Learned estimates of DFT results for materials that may not exist (not first-principles results):

Calculations on the (100) surface plane of Hf3Ge4Fe16In (No. 215) with ML-r²SCAN yield a surface energy σ of 2.0 J m⁻². Calculations on the (100) surface plane of Cr2VO6 (No. 136) with ML-r²SCAN yield a surface energy σ of 1.0 J m⁻². With ML-r²SCAN, we obtain for the (001) surface of NaCdAs (P4/nmm) a surface energy σ of 0.3 J m⁻². Calculations on the (31-1) surface plane of Ba2MgWO6 (barium magnesium tungstate) (No. 12) with ML-r²SCAN yield a surface energy σ of 1.1 J m⁻². Calculations on the (0001) surface plane of LiZrPdMg (No. 186) with ML-r²SCAN yield a surface energy σ of 1.0 J m⁻². Calculations on the (001) surface plane of HfTiIn2 (No. 123) with ML-r²SCAN yield a surface energy σ of 1.6 J m⁻². Calculations on the (110) surface plane of Ba2Pt2Ni (No. 71) with ML-r²SCAN yield a surface energy σ of 0.6 J m⁻². Calculations on the (110) surface plane of MgBeSe2 (No. 33) with ML-r²SCAN yield a surface energy σ of 0.5 J m⁻².